| Formula | Symmetry | Case | Theory | Remark | Result |
|---|---|---|---|---|---|
| Pt₂PdSi | #62 | neutral palladium vacancy, Pd-rich conditions | ML-r2SCAN meta-GGA | - | defect formation energy 1.09 eV |
| Rh2Ge on Si(001), with segregated Pt | - | - | ML-r2SCAN meta-GGA | - | interface energy E_int -0.61 J/m^2 |
| Ti₅Ir₆Ga | #71 | (120) facet | ML-r2SCAN meta-GGA | - | WF 4.21 eV |
| CuZn (110)/CaO (001) stack | - | - | ML-r2SCAN+rVV10 with HSE06 band edges | - | Φ_Bn 2.93 eV |
| GeTe₂ | #166 | - | ML-r2SCAN+rVV10 | - | estimated band-gap energy 0.00 eV |
| NbP (103) deposited on hexagonal GaN (0001)B, fit 4 | - | - | ML-r2SCAN+rVV10 with HSE06 band edges | this method failed a lab check | Φ_Bn 0.78 eV |
| film of TlF (100) on CuInS₂ (103) | - | - | ML-r2SCAN+rVV10 | this method failed a lab check | work of separation W_sep 0.29 J/m^2 |
| CsLaZnTe₃ | #63 | - | ML-DD-r2SCANH with spin-orbit coupling | - | estimated band-gap energy 2.56 eV |
| NiAl (110)/Ta-terminated ε-TaN-type TaN (0001) stack | - | - | ML-r2SCAN+rVV10 | this method failed a lab check | work of separation W_sep 4.87 J/m^2 |
| Zn₂SiSb₆Se₁₃ | #9 | - | ML-r2SCAN and r2SCAN+rVV10 | - | ion-clamped dielectric constant 10.5 |
| CuGaO2 | R-3m | (01-15) surface | ML-r2SCAN+U+rVV10 | - | ionization potential (IP) 5.12 eV |
| interface between Hf₀.₆Nb₀.₄O₂.₂ and InGaP₂ | - | - | ML-r2SCAN with hybrid band edges | a learned potential made the glass; this method failed a lab check | electron barrier height 1.12 eV |
| Os (0001)/CdF₂ (111) stack | - | - | ML-r2SCAN+rVV10 | this method failed a lab check | work of separation W_sep 0.97 J/m^2 |
| HfSiS/ML WSSe (Se side down) | - | - | ML-r2SCAN+rVV10 | - | work of separation without relaxation 0.30 J/m^2 |
| Mo | #229 | dilute limit of Ta doping | ML-r2SCAN meta-GGA | - | ΔH_sol (elemental solute reference) -0.67 eV |
| Sr₃SiO₅ | #130 | - | ML-PBEsol+U | - | static ε_r 14.5 |